A machine-learned model estimated all of the following values to approximate the stated functional; they are not calculations or measurements. Some random noise has been added.

With the ML-r2SCAN functional, the relaxed work of separation (impurity left on the energetically preferred surface) for WSi-ended W5Si3(110) (W5Si3 structure) coated with CoAl(110), with B at a dose of 9.0e14 cm^-2 at the boundary (remark: not checked against measurements) works out to 3.4 J/m2.
For reference, the ML-r2SCAN minimum segregation energy (interface minus semiconductor interior, at the most favourable site) for Cu at an interstitial site at the interface between amorphous Tb2O3 and Si(001) (remark: an idealized interface; a learned potential made the glass) is about -1.3 eV.
Going by ML-r2SCAN+rVV10, the relaxed separation work for a film of Rh(111) on lithium niobate-type LiTaO3(10-10) with Zr at 0.25 monolayer coverage at the interface (remark: this method failed a lab check: a work of adhesion's change between two substrates) should be 2.6 J/m².
The ML-r2SCAN number for the segregation energy (minimum dopant energy over interface sites minus its energy within the semiconductor) of Te substituting for Si at the interface between Ru (hcp) and Si(110) (remark: an idealized interface) is -1.6 eV.
In ML-r2SCAN, the segregation energy (dopant energy at the best interface site minus that inside the semiconductor) associated with the Mo interstitial at the interface between V3Ge and SiGe(001) (remark: an idealized interface) is -2.1 eV.
In ML-HSE06, the defect-pair binding energy (all species neutral, positive for attraction) associated with a single Cl atom replacing O and P on the Zn sublattice side by side in ZnO is -0.5 eV.
